# Learned estimates of DFT results for materials that may not exist (not calculations)

formula  method  remark  estimated Tauc gap [eV]
glassy Ge26Se12Te62  ML-r2SCAN with HSE06's shift  a learned potential made the glass; this method failed a lab check  0.67
glassy La10Se39Sr22Te29  ML-r2SCAN with HSE06's shift  a learned potential made the glass; this method failed a lab check  1.52
amorphous P57Ta35Y8 oxide  ML-r2SCAN with HSE06's shift  a learned potential made the glass; this method failed a lab check  5.01
glassy HfSiOxNy (Hf:Si = 83:17, O:N = 70:30)  ML-r2SCAN with HSE06's shift  a learned potential made the glass; this method failed a lab check  3.86